Compound, Space group, Functional, Result
VO2F, C2/c, ML-r²SCAN, energy separation between the two lowest conduction bands 0.1 eV
La4MgCr2Mo6O21, P-1, ML-r²SCAN+U shifted to the HSE06 gap, "n (E ∥ c, λ = 589 nm) 2.5"
Li4La3PuSe8, R-3m, ML-r²SCAN, DOS effective mass m_d* of the conduction band 9 m_e
Cmc21 Ca3Ti2O7(110)/Pnma Cd2GeAs4(001) interface, -, ML-r²SCAN+rVV10, interface dipole -0.8 eV